A fitted model's guesses for materials that may not exist

With ML-r2SCAN, we obtain for Ti15MnC10 [R3m] a G of 97 GPa. With ML-r2SCAN, we obtain for ordered Cs0.5K1.5Li2TiO4 [#31] (remark: without LO-TO splitting) a highest phonon wavenumber at q = 0 (without LO–TO splitting) of 833 1/cm. Calculations on SiInZnGeOx glass (Si:In:Zn:Ge = 40:30:16:14) with ML-r2SCAN+rVV10 (remark: a learned potential made the glass) yield a Young's modulus E of 79 GPa. Calculations on AlAs(110) covered by Na with ML-r2SCAN yield an interface energy per unit area of -0.4 J/m^2. Calculations on Si3P4 [#62] (temperature: 300) with ML-r2SCAN yield an isotropic average of the lattice thermal conductivity tensor at 300 K without isotopic disorder (phonon Boltzmann equation, r2SCAN meta-GGA) of 30 W/(m·K). With ML-HSE06, we obtain for Y8CTe3S3 [R-3m] a predicted E_gap of 0.0 eV. Calculations on ordered MgSe0.8S0.2 [#220] with ML-r2SCAN+rVV10 yield a predicted E_gap of 3.3 eV. With ML-r2SCAN, we obtain for the (0001) surface plane of zirconium zinc nitride (Zr2ZnN) [#166] a workfunction of 4.2 eV. Calculations on aluminum gallium oxide (Al3GaO11) [#122] with ML-r2SCAN+U yield a CBM effective mass of 3 m0. Calculations on CaCu(CO3)F2 [P63/m] with ML-r2SCAN yield an effective mass of a hole (m*_h) of 8 m0. With ML-HSE06 + SOC, we obtain for GaAs1−xPx (x = 0.125)/AlAs1−xPx (x = 0.875), (001) orientation, at the in-plane lattice constant of AlP (remark: this method failed a lab check) a conduction-band edge of AlAs0.125P0.875 above that of GaAs0.875P0.125 of -0.6 eV. With ML-r2SCAN, we obtain for ordered Rb0.6Li0.4F [#139] a compression modulus of 36 GPa. With ML-r2SCAN, we obtain for BaSr3HfSnO7S [#12] a compression modulus of 113 GPa. Calculations on Mg4ScB2CN7 [P21/m] with ML-HSE06 yield a predicted E_gap of 3.3 eV. With ML-r2SCAN+rVV10 with HSE06 band edges, we obtain for Fm-3m LiH(100) on I-4 ZnAl2Se4(100) a valence-band edge of LiH above that of ZnAl2Se4 of 2.3 eV. Calculations on tellurium lanthanum oxide glass (La/(Te+La) = 0.14) with ML-r2SCAN (remark: a learned potential made the glass) yield a static relative permittivity of 21.